Estimates only: a machine-learned model predicted what each named method would give, and no value below is a calculation or measurement. Some random noise has been added.

Within the estimated r2SCAN approximation, the interfacial segregation energy (energy at the preferred interface site, taking the semiconductor interior as zero) for the Mg-on-Si substitution located at the Si(001)/IrO2 boundary (remark: an idealized interface) takes the value -2.4 eV.
The estimated HSE06 data give the complex binding energy (sum of the two neutral formation energies minus that of the neutral pair) for a defect pair in SiGe with one Zr atom in place of a host Si atom next to a single Ta interstitial as 1.2 eV.
If you need the neutral-state binding energy for one Hf atom in an interstitial position next to the N_As substitutional defect in BAs (F-43m), estimated HSE06 gives 2.9 eV.
We consider the Pt(001)/SiO2(101) (α-cristobalite structure) stack with 6.5 atoms of O per square nanometre between the layers (remark: not checked against measurements), for which the estimated r2SCAN work of separation (relaxed, with the impurity staying on whichever surface gives the lower energy) is 0.1 J/m².
When substitutional Al on the Si site at the Si(111) face beneath a layer of Ir2Si (remark: an idealized interface) is treated with estimated r2SCAN, the interfacial segregation energy is -1.7 eV.
Note that the estimated r2SCAN best-site segregation energy (interface minus semiconductor interior) for substitutional As at the interface between Re2P (relaxed from COD 9009204) and Si(001) (remark: an idealized interface) is -0.9 eV.
We report the estimated r2SCAN relaxed interfacial work of separation for C40-type TaSi2(10-11) covered first with an amount of H equivalent to 1/2 ML and then with Ce(001) (remark: not checked against measurements) as 2.40 J/m2.
The entry for fluorite-type SrF2(111) covered first with 7.0 atoms of H per square nanometre and then with Na(110) (remark: not checked against measurements) records the estimated r2SCAN work of separation after relaxation as about 0.6 J/m².
Within the estimated HSE06 approximation, the neutral-state binding energy for interstitial Au directly beside an interstitial O atom in fluorite CeO2 takes the value 0.5 eV.
If estimated r2SCAN is used for Te substituting for Ge at the plane of contact between Ti2AlC and Ge(001) (remark: an idealized interface), the resulting interface segregation energy (referenced to the dopant inside the semiconductor, negative if the best interface site attracts it) is -2.2 eV.
The relaxed separation energy per unit area that estimated r2SCAN assigns to CrB-type TaB(111) covered first with Cl at a dose of 2.0e14 cm^-2 and then with La(111) (remark: not checked against measurements) is 2.74 J/m2.
For the binding energy (energy released when two neutral defects form a neutral pair) for Pd occupying one Ge site in the first coordination shell of one H atom in place of a host Ge atom in Ge, the estimated HSE06 value is about 1.4 eV.
